# Values estimated by a neural network (not calculations)

At the ML-DFT-r2SCAN level, a (2-1-12) slab of CaNb2O6 (calcium metaniobate) (P-31m) shows a γ_surf of 0.78 J/m².
According to ML-r²SCAN+rVV10, a (001) slab of In2AlAsSe2S (Cm) has a γ_surf of 0.55 J/m².